Approximate values from a learned model for possibly hypothetical materials (not first-principles results)

We ran ML-HSE06 hybrid DFT on monoclinic AgBeVO4 (C2, no. 5) and found that its normal-incidence reflectance below the band gap is 0.104.